Estimates, from a fitted model

# ML-estimated fundamental gap [eV]; ML-estimated shear modulus μ [gigapascals]
Ni3LiPd2O6: 1.22, 57
Na2Se3Sn: 2.27, 10.0
Ba3Si0.9Bi2.1Se8: 1.10, 17.9
CsLaTe2: 2.63, 14.2
YZn9P7: 1.02, 45.8
Li2Al2Bi6PbSe14: 0.74, 18.5
Ag2.99Li0.01SBr: 1.05, 10.9
KNa2VSe4: 1.76, 7.1
GeSi0.4C0.6: 1.53, 101
AgHg2AlTe4: 0.70, 15.9
BaTa2V1.88Sb0.12O11: 2.43, 40.4
Lu0.9985Ce0.0015BiO3: 2.93, 46.4
LiCl0.85F0.15: 9.09, 23.1
MnC2S4: 3.02, 12.2
Na7NbAs4: 1.27, 14.4
Bi0.8Er1.2GdO4Cl: 3.09, 40.4
Sn0.01Eu0.99S: 1.68, 36.3
ScVSe2F8: 2.49, 14.4
Cs3Ce3Zn9GaP11: 0.86, 28.9
In6Hg3As2S15: 2.15, 17.8
BPS3.6Se0.4 (space group Ibam): 2.81, 8.8
CaGeO2: 2.86, 34.7
GaSb0.04N0.96: 2.45, 109
BaZr2Ag2GeSe8: 1.26, 20.7